Estimated by a model fitted to DFT

monoclinic HfO<sub>2</sub> (P2<sub>1</sub>/c), (Na<sub>i</sub> + C<sub>Hf</sub>) complex by surrogate HSE => binding energy (positive if they attract) (Fermi level at the host's own trapped hole's level) 0.46 eV